# Surrogate-model predictions

Task: estimate the ML-r2SCAN meta-GGA result for SbMg₅In₆ (Cmmm).
Answer: longitudinal sound speed 3.46 km/s